The following values are all machine-learning estimates of the named functional's results, rather than calculations or measurements. Some random noise has been added.

The surrogate HSE06 functional places the defect-pair binding energy (all species neutral, positive for attraction) for the 1NN complex of Zn substituting for Si with Nb substituting for Si in SiGe, ordered as zinc blende (the real alloy is random) at about 1.28 eV.
Evaluating the incremental interstitial binding energy for interstitial Ti trapped by a cluster of two S substituted next to a vacancy in Si (remark: all defects neutral) with surrogate HSE06 gives 1.67 eV.
Using surrogate HSE06, we find that the stepwise interstitial binding energy for O at an interstitial site bound to the vacancy-centred Se3V cluster in germanium (remark: all defects neutral) is 0.9 eV.
According to surrogate HSE06, the association energy (energy released on pairing, with all species neutral) for Nb at a site normally held by Si and In on the Ge sublattice on neighbouring sites in SiGe, ordered as zinc blende (the real alloy is random) equals about 0.9 eV.
For the W_Si substitutional defect and one Ag atom in an interstitial position side by side in SiGe, ordered as zinc blende (the real alloy is random) (remark: all defects neutral), we find the surrogate HSE06 defect-defect binding energy to be 1.2 eV.
Within the surrogate HSE06 approximation, the pairing energy (isolated neutral defects minus neutral pair, positive if bound) for an extra Pd atom between lattice sites and N on the Ge sublattice side by side in SiGe, ordered as zinc blende (the real alloy is random) takes the value 1.87 eV.
If surrogate HSE06 is used for the nearest-neighbour pair of substitutional Re on the Si site and an extra C atom between lattice sites in SiGe, ordered as zinc blende (the real alloy is random), the resulting neutral binding energy (referenced to the two isolated neutral defects, positive if pairing is favoured) is 2.5 eV.
When substitutional S on the Ge site adjacent to Ta occupying one Ge site in Ge is treated with surrogate HSE06, the neutral-pair binding energy (positive when the pair is more stable than its separate neutral parts) is about 1.37 eV.
The binding energy obtained with surrogate HSE06 for the Fe-on-Si substitution and interstitial O in adjacent positions in the SiGe, ordered as zinc blende (the real alloy is random) lattice (remark: all defects neutral) is 0.6 eV.
The surrogate HSE06 prediction for the neutral-pair binding energy of an extra C atom between lattice sites adjacent to a single Ru atom replacing Ge in SiGe, ordered as zinc blende (the real alloy is random) is about 1.5 eV.
We consider Co at an interstitial site immediately neighbouring the Br_Ge substitutional defect in germanium (remark: all defects neutral), for which the surrogate HSE06 pair binding energy is 2.00 eV.
The binding energy obtained with surrogate HSE06 for silicon with Cl on the Si sublattice sitting right next to Nb on the Si sublattice (remark: all defects neutral) is about 2.65 eV.
The predicted binding energy for Nb occupying one Ge site and a single Cr atom replacing Ge side by side in germanium (remark: all defects neutral), using surrogate HSE06, is 1.9 eV.
